Values estimated by a neural network for possibly hypothetical materials (not simulated directly).

With ML-HSE06, we obtain for amorphous Si0.9Ta0.1Ox (remark: a learned potential made the glass) a predicted band gap including tail states of 5.88 eV.
Calculations on LaPt2Ge(101) [Pnma] with ML-r2SCAN+rVV10 yield a surface energy γ of 1.22 J/m².
Calculations on Co2IrGa4 [I4/mmm] with ML-r2SCAN yield a plasma frequency of 3.98 eV.
Calculations on a LaIr5/BAs(110) stack with ML-r2SCAN with HSE06 band edges (remark: this method failed a lab check) yield a Schottky barrier height for electrons of 1.49 eV.
With ML-r2SCAN+rVV10, we obtain for amorphous Ti0.65Si0.22Al0.13O1.94 (remark: a learned potential made the glass) an E of 104 GPa.
With ML-r2SCAN+rVV10, we obtain for In3AsSe6 [P-1] a B0 of 26.5 GPa.
Calculations on Sc8Ga2Bi [C2/m] with ML-r2SCAN yield an E_f of -0.39 eV per atom.
Calculations on PtSi(100) [Pnma] on top of AlInN2(100) [Pmc21] [wurtzite (11-20)] with ML-r2SCAN+rVV10 with HSE06 band edges (remark: this method failed a lab check) yield a Schottky barrier height for electrons of 0.56 eV.